film of Cu3Au(111) on tungsten carbide-type molybdenum monocarbide (10−11) / ML-r²SCAN+rVV10 (remark: this method failed a lab check) / wetting angle θ: 28 degrees
film of platinum(001) on α-MoB-type tungsten monoboride (112) / ML-r²SCAN+rVV10 (remark: this method failed a lab check) / wetting angle θ: 30 degrees
Rh(001) on NiGe(210) (MnP structure) / ML-r²SCAN+rVV10 (remark: this method failed a lab check) / wetting angle θ: 78 degrees
Tl(0001) on S-ended Ti2SC(0001) (211 MAX structure) / ML-r²SCAN+rVV10 (remark: this method failed a lab check) / wetting angle θ: 0 degrees
film of cobalt(0001) on Sc-terminated aluminium diboride-type scandium diboride (0001) / ML-r²SCAN+rVV10 (remark: this method failed a lab check) / wetting angle θ: 54 degrees
film of antimony(0001) on TiSi-terminated Mn5Si3-type pentatitanium trisilicide (10−11) / ML-r²SCAN+rVV10 (remark: this method failed a lab check) / wetting angle θ: 0 degrees
film of ruthenium aluminide (110) on rock salt-type vanadium nitride (001) / ML-r²SCAN+rVV10 (remark: this method failed a lab check) / wetting angle θ: 94 degrees
film of nickel(001) on Sr-terminated cubic perovskite-type strontium molybdate(IV) (001) / ML-r²SCAN+rVV10 (remark: this method failed a lab check) / wetting angle θ: 119 degrees
In(101) on MoN(0001) (δ-MoN structure) / ML-r²SCAN+rVV10 (remark: this method failed a lab check) / wetting angle θ: 0 degrees
film of aluminum(001) on tungsten carbide-type molybdenum monocarbide (10−10) / ML-r²SCAN+rVV10 (remark: this method failed a lab check) / wetting angle θ: 0 degrees
film of molybdenum(110) on cubic perovskite-type potassium magnesium fluoride (110) / ML-r²SCAN+rVV10 (remark: this method failed a lab check) / wetting angle θ: 140 degrees
film of gold(111) on MnP-type platinum silicide (111) / ML-r²SCAN+rVV10 (remark: this method failed a lab check) / wetting angle θ: 31 degrees
film of antimony(0001) on fluorite-type ceria(111) / ML-r²SCAN+rVV10 (remark: this method failed a lab check) / wetting angle θ: 79 degrees
film of gold(111) on Al-terminated 211 MAX-type Ta2AlC(0001) / ML-r²SCAN+rVV10 (remark: this method failed a lab check) / wetting angle θ: 0 degrees
TiAl(101) on TiSi2(001) (C54 structure) / ML-r²SCAN+rVV10 (remark: this method failed a lab check) / wetting angle θ: 34 degrees
film of cobalt(0001) on rutile-type tin dioxide (100) / ML-r²SCAN+rVV10 (remark: this method failed a lab check) / wetting angle θ: 104 degrees
film of CuPd(110) on wolframite-type magnesium tungstate (010) / ML-r²SCAN+rVV10 (remark: this method failed a lab check) / wetting angle θ: 127 degrees
film of molybdenum(110) on silicon carbide (110) (zinc blende type) / ML-r²SCAN+rVV10 (remark: this method failed a lab check) / wetting angle θ: 77 degrees
film of cobalt aluminide (110) on Ti-terminated 211 MAX-type Ti2SC(0001) / ML-r²SCAN+rVV10 (remark: this method failed a lab check) / wetting angle θ: 49 degrees
film of AgMg(110) on MgB-terminated aluminium diboride-type magnesium diboride (10−14) / ML-r²SCAN+rVV10 (remark: this method failed a lab check) / wetting angle θ: 55 degrees
Au(001) on V-ended V2AlC(0001) (211 MAX structure) / ML-r²SCAN+rVV10 (remark: this method failed a lab check) / wetting angle θ: 0 degrees
film of aluminum(111) on rock salt-type zirconium nitride (110) / ML-r²SCAN+rVV10 (remark: this method failed a lab check) / wetting angle θ: 3 degrees
film of ruthenium aluminide (110) on Fe2P-type palladium silicide (11−21) / ML-r²SCAN+rVV10 (remark: this method failed a lab check) / wetting angle θ: 70 degrees
film of rhodium(001) on TiAl-terminated antiperovskite-type Ti3AlC(111) / ML-r²SCAN+rVV10 (remark: this method failed a lab check) / wetting angle θ: 7 degrees